A fitted model's guesses for possibly hypothetical materials.

Calculations on Mg2Al4Co14SiSn8 (space group Cm) with ML-DFT-r2SCAN yield an intrinsic resistivity at 300 K of 26.5 μΩ cm. Calculations on Ta5Pt3 (space group Cmmm) with ML-DFT-r2SCAN yield an intrinsic resistivity at 300 K of 30.8 μΩ cm. With ML-DFT-r2SCAN, we obtain for HfGa2 (space group I41/amd) an intrinsic resistivity at 300 K of 19.4 μΩ cm. With ML-DFT-r2SCAN, we obtain for Sr4NiAu (space group C2/c) an intrinsic resistivity at 300 K of 45.4 μΩ cm. Calculations on La3Mg6Ru2Au (space group Cmcm) with ML-DFT-r2SCAN yield an intrinsic resistivity at 300 K of 76 μΩ cm. With ML-DFT-r2SCAN, we obtain for ScAu2Zn (space group Fm-3m) an intrinsic resistivity at 300 K of 26.5 μΩ cm. Calculations on Hf2TiN3 (space group Pmma) with ML-PBEsol with spin–orbit coupling yield an intrinsic resistivity at 300 K of 30.6 μΩ cm. With ML-PBEsol with spin–orbit coupling, we obtain for Mn3ZnSnGe (space group P3112) an intrinsic resistivity at 300 K of 93 μΩ cm. Calculations on Pu2TiSb (space group Pnma) with ML-PBEsol with spin–orbit coupling yield an intrinsic resistivity at 300 K of 202 μΩ cm. Calculations on Ca3Cu7Ge5 (space group Pmc21) with ML-DFT-r2SCAN yield an intrinsic resistivity at 300 K of 31.8 μΩ cm. Calculations on Zr8TiV2Si14Sn2 (space group Cm) with ML-DFT-r2SCAN yield an intrinsic resistivity at 300 K of 34.8 μΩ cm. With ML-DFT-r2SCAN, we obtain for CaCu10Zn2 (space group Fmmm) an intrinsic resistivity at 300 K of 7.2 μΩ cm. Calculations on Ti4C3O (space group R-3m) with ML-DFT-r2SCAN yield an intrinsic resistivity at 300 K of 43.1 μΩ cm. Calculations on VSb2 (vanadium diantimonide) (space group P6/mmm) with ML-DFT-r2SCAN yield an intrinsic resistivity at 300 K of 59 μΩ cm. Calculations on CsAg5Te4 (space group P2/c) with ML-DFT-r2SCAN yield an intrinsic resistivity at 300 K of 105 μΩ cm. With ML-DFT-PBEsol, we obtain for Ti6Co5 (space group I4/mmm) an intrinsic resistivity at 300 K of 29.5 μΩ cm. Calculations on NbIn3Fe4Ni5 (space group Pm-3m) with ML-DFT-r2SCAN yield an intrinsic resistivity at 300 K of 43.5 μΩ cm. Calculations on Pd12Al3Bi (space group P4/mmm) with ML-DFT-r2SCAN yield an intrinsic resistivity at 300 K of 35.7 μΩ cm. With ML-DFT-r2SCAN, we obtain for HoLaAl (space group Pnma) an intrinsic resistivity at 300 K of 150 μΩ cm. With ML-PBEsol with spin–orbit coupling, we obtain for WRh2Ir (space group Amm2) an intrinsic resistivity at 300 K of 26.3 μΩ cm. Calculations on Y8Ag2Ga (space group C2/m) with ML-DFT-PBEsol yield an intrinsic resistivity at 300 K of 140 μΩ cm. Calculations on Sc2Au3Al5 (space group Cmc21) with ML-DFT-r2SCAN yield an intrinsic resistivity at 300 K of 29.1 μΩ cm. Calculations on HfRuSn (space group F-43m) with ML-DFT-r2SCAN yield an intrinsic resistivity at 300 K of 59 μΩ cm. With ML-DFT-r2SCAN, we obtain for Ca4Ir (space group I41/amd) an intrinsic resistivity at 300 K of 21.4 μΩ cm. With ML-DFT-r2SCAN, we obtain for AuDy6S8 (space group Fm-3m) an intrinsic resistivity at 300 K of 51 μΩ cm. With ML-DFT-PBEsol, we obtain for Te2V (space group P42/m) an intrinsic resistivity at 300 K of 161 μΩ cm. Calculations on La2Rh2Cu (space group C2/c) with ML-DFT-r2SCAN yield an intrinsic resistivity at 300 K of 74 μΩ cm. With ML-DFT-PBEsol, we obtain for Co2OGe (space group Fm-3m) an intrinsic resistivity at 300 K of 26.4 μΩ cm. Calculations on Ti8GaC4 (space group I4/m) with ML-DFT-r2SCAN yield an intrinsic resistivity at 300 K of 53 μΩ cm. With ML-DFT-r2SCAN, we obtain for K3Pt7 (space group Cmmm) an intrinsic resistivity at 300 K of 29.2 μΩ cm. With ML-DFT-r2SCAN, we obtain for Zr2TiBi2P4Ru3 (space group I4mm) an intrinsic resistivity at 300 K of 36.4 μΩ cm. Calculations on MnTaTe4 (space group Amm2) with ML-DFT-r2SCAN yield an intrinsic resistivity at 300 K of 127 μΩ cm.